V impurity in Co at T = 800 K
functional: ML-r2SCAN meta-GGA
segregation free energy at grain boundaries (ΔF_seg): -0.18 eV

Sn impurity in Cu at T = 700 K
functional: ML-r2SCAN meta-GGA
segregation free energy at grain boundaries (ΔF_seg): -0.61 eV

Au impurity in Cu at T = 550 K
functional: ML-r2SCAN meta-GGA
segregation free energy at grain boundaries (ΔF_seg): -0.33 eV

P impurity in Cu at T = 750 K
functional: ML-r2SCAN meta-GGA
segregation free energy at grain boundaries (ΔF_seg): -0.84 eV

C impurity in Ni at T = 800 K
functional: ML-r2SCAN meta-GGA
segregation free energy at grain boundaries (ΔF_seg): -0.80 eV

Ti impurity in Cu at T = 500 K
functional: ML-r2SCAN meta-GGA
segregation free energy at grain boundaries (ΔF_seg): -0.45 eV

Ge impurity in Cu at T = 550 K
functional: ML-r2SCAN meta-GGA
segregation free energy at grain boundaries (ΔF_seg): -0.39 eV

C impurity in Pt at T = 600 K
functional: ML-r2SCAN meta-GGA
segregation free energy at grain boundaries (ΔF_seg): -0.35 eV

Mo impurity in Rh at T = 650 K
functional: ML-r2SCAN meta-GGA
segregation free energy at grain boundaries (ΔF_seg): -0.16 eV

I impurity in Al at T = 750 K
functional: ML-r2SCAN meta-GGA
segregation free energy at grain boundaries (ΔF_seg): -1.77 eV

Fe impurity in Co at T = 550 K
functional: ML-r2SCAN meta-GGA
segregation free energy at grain boundaries (ΔF_seg): -0.15 eV

P in Ir at 850 K
functional: ML-r2SCAN meta-GGA
segregation free energy at grain boundaries (ΔF_seg): -1.75 eV

Pd impurity in Ta at T = 550 K
functional: ML-r2SCAN meta-GGA
segregation free energy at grain boundaries (ΔF_seg): -0.54 eV

Br impurity in Pt at T = 650 K
functional: ML-r2SCAN meta-GGA
segregation free energy at grain boundaries (ΔF_seg): -0.98 eV

I impurity in Cu at T = 750 K
functional: ML-r2SCAN meta-GGA
segregation free energy at grain boundaries (ΔF_seg): -1.27 eV

In impurity in Pd at T = 750 K
functional: ML-r2SCAN meta-GGA
segregation free energy at grain boundaries (ΔF_seg): -0.09 eV

Hg impurity in Cu at T = 450 K
functional: ML-r2SCAN meta-GGA
segregation free energy at grain boundaries (ΔF_seg): -0.54 eV

Rh impurity in Ni at T = 400 K
functional: ML-r2SCAN meta-GGA
segregation free energy at grain boundaries (ΔF_seg): -0.27 eV

Tl in Mo at 750 K
functional: ML-r2SCAN meta-GGA
segregation free energy at grain boundaries (ΔF_seg): -1.33 eV

Mo impurity in Ni at T = 500 K
functional: ML-r2SCAN meta-GGA
segregation free energy at grain boundaries (ΔF_seg): -0.28 eV

Y impurity in Ir at T = 550 K
functional: ML-r2SCAN meta-GGA
segregation free energy at grain boundaries (ΔF_seg): -1.48 eV

Te impurity in Rh at T = 500 K
functional: ML-r2SCAN meta-GGA
segregation free energy at grain boundaries (ΔF_seg): -0.94 eV

F impurity in Ta at T = 600 K
functional: ML-r2SCAN meta-GGA
segregation free energy at grain boundaries (ΔF_seg): -1.43 eV

K in Ni at 550 K
functional: ML-r2SCAN meta-GGA
segregation free energy at grain boundaries (ΔF_seg): -2.01 eV